Machine-learning estimates, not calculations

4H-CSi, complex of Ti incorporated on the C sublattice and interstitial C by ML-hybrid DFT (HSE06) → binding energy (positive if they attract) (Ti_C(+2) + C_i(+2) → Ti_C–C_i(+4)) 1.38 eV